A fitted model's guesses for known or invented materials (not first-principles results)

With ML-r2SCAN+rVV10 with HSE06 band edges, we obtain for Ir(110) (Fm$\bar{3}$m)/BaSb$_{2}$O$_{6}$(11$\bar{2}$0) (P$\bar{3}$1m) (remark: this method failed a lab check) an electron barrier height of 1.42 eV.